compound & symmetry & system & functional & remark & transition level above valence band (+1/0) [eV] \\
\hline
cubic GeRb$_{4}$Se$_{8}$ & No. 216 & selenium-on-rubidium antisite (Se$_\text{Rb}$) & ML-HSE06 hybrid DFT & further charges may be stable & 0.83 \\
orthorhombic SrSi$_{2}$O$_{2}$N$_{2}$ & No. 60 & vacant oxygen site (Va$_\text{O}$) & ML-HSE06 hybrid DFT & further charges may be stable & 2.40 \\
triclinic MgGe$_{2}$O$_{5}$ & No. 2 & iridium atom occupying an oxygen lattice site (Ir$_\text{O}$) & ML-r2SCAN with HSE06 band edges & further charges may be stable & 2.81 \\
orthorhombic Li$_{2}$Sr$_{2}$S$_{3}$O$_{12}$ & No. 60 & vacant oxygen site (Va$_\text{O}$) & ML-HSE06 hybrid DFT & further charges may be stable & 1.80 \\
ZnGeAs2 & I-42d & S on As's site & ML-HSE06 hybrid DFT & further charges may be stable & 1.00 \\
cubic LaBa$_{2}$SbO$_{6}$ & No. 225 & hydrogen interstitial (H$_\text{i}$) & ML-r2SCAN with HSE06 band edges & further charges may be stable & 4.11 \\
trigonal SnK$_{2}$P$_{2}$S$_{6}$ & No. 147 & tin self-interstitial (Sn$_\text{i}$) & ML-r2SCAN with HSE06 band edges & further charges may be stable & 1.38 \\
CaMg3O4 & Cm & interstitial O & ML-HSE06 hybrid DFT & further charges may be stable & 0.66 \\
ThHf2O6 & C2/m & F on O's site & ML-HSE06 hybrid DFT & further charges may be stable & 5.42 \\
spinel Mg$_{2}$GeO$_{4}$ & - & scandium atom occupying a magnesium lattice site (Sc$_\text{Mg}$) & ML-r2SCAN with HSE06 band edges & further charges may be stable & 4.96 \\
tetragonal NbLuO$_{4}$ & No. 88 & tungsten atom occupying a niobium lattice site (W$_\text{Nb}$) & ML-DD-RSH-CAM & further charges may be stable & 4.44 \\
monoclinic TiHfO$_{4}$ & No. 4 & hafnium self-interstitial (Hf$_\text{i}$) & ML-r2SCAN with HSE06 band edges & further charges may be stable & 3.89 \\
trigonal Zn$_{2}$CaAs$_{2}$ & No. 164 & zinc-on-arsenic antisite (Zn$_\text{As}$) & ML-DD-RSH-CAM & further charges may be stable & 0.50 \\
CaY6Al2O13 & C2 & interstitial Y & ML-HSE06 hybrid DFT & further charges may be stable & 5.24 \\
orthorhombic NbSbSe$_{4}$ & No. 33 & niobium-on-antimony antisite (Nb$_\text{Sb}$) & ML-r2SCAN with HSE06 band edges & further charges may be stable & 0.49 \\
monoclinic YScO$_{4}$ & No. 8 & nitrogen atom occupying an oxygen lattice site (N$_\text{O}$) & ML-HSE06 hybrid DFT & further charges may be stable & 2.09 \\
monoclinic Pt$_{2}$GeS$_{6}$ & No. 12 & platinum self-interstitial (Pt$_\text{i}$) & ML-HSE06 hybrid DFT & further charges may be stable & 1.09 \\
triclinic Cr$_{4}$La$_{3}$O$_{16}$F & No. 2 & oxygen-on-fluorine antisite (O$_\text{F}$) & ML-r2SCAN with HSE06 band edges & further charges may be stable & 1.35 \\
Be3Zn5Hg6Te13O & I4 & Al on Zn's site & ML-r2SCAN+rVV10 with HSE06 band edges & further charges may be stable & 1.21 \\
orthorhombic ZrO$_{2}$ & No. 61 & vacant oxygen site (Va$_\text{O}$) & ML-HSE06 hybrid DFT & further charges may be stable & 4.07 \\
Bi6HfO8(PO4)2 & C2 & Nb on Hf's site & ML-r2SCAN with HSE06 band edges & further charges may be stable & 3.29 \\
LiGaCr4Se8 & F-43m & Cr on Li's site & ML-HSE06 hybrid DFT & further charges may be stable & 0.97 \\
orthorhombic SnCs$_{2}$Te$_{4}$ & No. 62 & niobium atom occupying a tellurium lattice site (Nb$_\text{Te}$) & ML-HSE06 hybrid DFT & further charges may be stable & 0.59 \\
orthorhombic BeF$_{2}$ & No. 72 & vacant fluorine site (Va$_\text{F}$) & ML-r2SCAN+rVV10 with HSE06 band edges & further charges may be stable & 6.94 \\